Machine-learning estimates, not calculations

Formula	Space group	System	Theory	Result
zinc-blende ZnTe	-	+1 state of interstitial Au atoms	ML-r2SCAN	migration barrier 0.37 eV
AlN	P63mc	Fe migration by the vacancy mechanism, wurtzite, on Al's site, paired with a vacancy of Al, charge -4	ML-HSE06	migration energy 2.28 eV
ZnS	F-43m	interstitial Co diffusion, zinc-blende, charge -1	ML-r2SCAN	migration barrier 0.75 eV
TiN	Fm-3m	Br_Ti-V_Ti pair, rock-salt	ML-r2SCAN	activation energy for migration 3.53 eV